Q: What does ML-r2SCAN+rVV10 give for the (01-18) facet of rhombohedral Ag3Cs3Sb2 in R-3m, no. 166?
A: The surface energy is 0.4 J/m².

Q: What does ML-r2SCAN+rVV10 give for amorphous Si0.77Al0.17P0.06Ox (remark: a learned potential made the glass)?
A: The Young's modulus is 70 GPa.

Q: What does ML-DFT (r2SCAN) give for rhombohedral tristrontium uranate in R-3, no. 148 (absolute temperature 300 K)?
A: The isotopically pure lattice thermal conductivity is 6 W/(m K).

Task: estimate the ML-r2SCAN+rVV10 with HSE06 band edges result for a matlockite-type PbBrF(001)/hexagonal ZnO(10-10) heterostructure.
Answer: valence offset (film less substrate) -0.6 eV

Task: estimate the ML-DFT (r2SCAN) result for Pd2SnGe in P21/m.
Answer: resistivity at 300 K 14 μΩ cm

Q: What does ML-r2SCAN+rVV10 give for cubic CaO(100) grown on NaCl-type TbN(100) (remark: this method failed a lab check)?
A: The work of separation is 0.7 J/m².

Q: What does ML-DFT (r2SCAN) give for the (001) facet of tetragonal Ag2HgO2 in I4_1/amd, no. 141 (from the bulk band edges)?
A: The ionization potential is 5.2 eV.

Q: What does ML-r2SCAN+rVV10 with HSE06 band edges give for tetragonal SrGa4(101) on a monoclinic HgCdO2(010) substrate (remark: this method failed a lab check)?
A: The electron barrier is -0.1 eV.